- La2AuAl in P21/m: ML-r²SCAN ratio of bulk to shear moduli (K/G) 3.1
- Pd3Fe4Zn2 in #164: ML-r²SCAN ratio of bulk to shear moduli (K/G) 3.6
- Y6C2O3P in #12: ML-r²SCAN ratio of bulk to shear moduli (K/G) 1.4
- PdLa4Ge3 in #25: ML-r²SCAN ratio of bulk to shear moduli (K/G) 2.6
- BaSrAgAs in F-43m: ML-r2SCAN+rVV10 ratio of bulk to shear moduli (K/G) 1.7
- C5H9Br5CoNO2 in P21: ML-r2SCAN+rVV10 ratio of bulk to shear moduli (K/G) 2.1
- Cr7La8AsSe2S14O8 in #62: ML-r²SCAN ratio of bulk to shear moduli (K/G) 2.1
- In3Pt2Au3 in #189: ML-r²SCAN ratio of bulk to shear moduli (K/G) 3.7
- GeTi3O in #221: ML-r²SCAN ratio of bulk to shear moduli (K/G) 2.2
- Au2Sb in #63: ML-r²SCAN ratio of bulk to shear moduli (K/G) 6.0
- SnZn4Mg5 in #123: ML-r²SCAN ratio of bulk to shear moduli (K/G) 3.8
- Ga8Y4Si3N9 in #194: ML-r²SCAN ratio of bulk to shear moduli (K/G) 1.6
- InNb4GeC2 in #187: ML-r²SCAN ratio of bulk to shear moduli (K/G) 1.9
- Sr4GaOP3 in Pbca: ML-r²SCAN ratio of bulk to shear moduli (K/G) 1.6
- In2TeSe2 in Cc: ML-r2SCAN+rVV10 ratio of bulk to shear moduli (K/G) 1.8
- Ag2CuLa in #15: ML-r²SCAN ratio of bulk to shear moduli (K/G) 3.5
- YBaBS4 in #11: ML-r²SCAN ratio of bulk to shear moduli (K/G) 2.0
- CrTeSe4 in C2/m: ML-r2SCAN+rVV10 ratio of bulk to shear moduli (K/G) 1.6
- O5H4BrClPtAs in #14: ML-r2SCAN+rVV10 ratio of bulk to shear moduli (K/G) 2.1
- V4SiGeO14 in #2: ML-r²SCAN ratio of bulk to shear moduli (K/G) 1.4
- LaSr6Ga2 in P4/mmm: ML-r²SCAN ratio of bulk to shear moduli (K/G) 1.4
- V5Ti4B4Te2 in #129: ML-r²SCAN ratio of bulk to shear moduli (K/G) 1.5
- V6CrPd in Pm-3: ML-r²SCAN ratio of bulk to shear moduli (K/G) 2.0
- GaCr4Cu4 in #139: ML-r²SCAN ratio of bulk to shear moduli (K/G) 1.7
- AgRh5Nb6 in #71: ML-r²SCAN ratio of bulk to shear moduli (K/G) 2.8
- Au3Cr14Zn3N9 in #11: ML-r²SCAN ratio of bulk to shear moduli (K/G) 1.7
- Mg2Ag7Ir7Au6 in P4mm: ML-r²SCAN ratio of bulk to shear moduli (K/G) 3.1
- Mo12Cu3Zr12Dy2Se40 in #166: ML-r2SCAN+rVV10 ratio of bulk to shear moduli (K/G) 2.0
- YAm3N4 in Cmmm: ML-r²SCAN ratio of bulk to shear moduli (K/G) 1.7
- WIr2O7 in #25: ML-r²SCAN ratio of bulk to shear moduli (K/G) 2.4
- F3Sr in #62: ML-r²SCAN ratio of bulk to shear moduli (K/G) 2.4
- Yb7La8Sb3Te7 in #139: ML-r2SCAN+rVV10 ratio of bulk to shear moduli (K/G) 1.6